Surrogate-model predictions

ML-predicted r2SCAN+rVV10 gives Fm-3m Ag(110) on Pm-3m CsHgF3(110) (remark: this method failed a lab check: work of separation) a work of separation of 1.06 J/m².
ML-predicted r2SCAN+rVV10 gives Fm-3m SrTe(100) on I41/a SrWO4(001) a work of separation of 0.49 J/m².
ML-predicted r2SCAN+rVV10 predicts that LaPb3(110) with a TaN(10-10) [P-62m] overlayer has a work of separation of 2.48 J/m².
ML-predicted r2SCAN+rVV10 gives F-43m CdTe(100) on Fm-3m Mg2Sn(110) a work of separation of 0.67 J/m².
ML-predicted r2SCAN+rVV10 predicts that PrMg(110) with a PaIr3(100) overlayer has a work of separation of 4.11 J/m².
ML-predicted r2SCAN+rVV10 predicts that TaC(100) with a Ti2N(110) overlayer has a work of separation of 3.25 J/m².
ML-predicted r2SCAN+rVV10 predicts that P4/mbm Nb3B2(111) on Cmcm TiSi2(001) has a work of separation of 4.2 J/m².
ML-predicted r2SCAN+rVV10 predicts that Ba(110) bonded to MoC(10−11) (remark: this method has passed no lab check, and failed one on pairs that react) has a work of separation of 1.75 J/m².
ML-predicted r2SCAN+rVV10 predicts that Ba2BiSbO6(01-12) with a VRh3(100) overlayer (remark: this method failed a lab check: work of separation) has a work of separation of 1.22 J/m².
ML-predicted r2SCAN+rVV10 gives BiOBr(001) with a NbSi2(10-10) overlayer (remark: this method failed a lab check: work of separation) a work of separation of 0.75 J/m².
ML-predicted r2SCAN+rVV10 gives NbTe2(20-1) with a monoclinic MoO2(010) overlayer a work of separation of 0.33 J/m².
ML-predicted r2SCAN+rVV10 predicts that LaPb3(100) with a MnPt(110) overlayer has a work of separation of 2.25 J/m².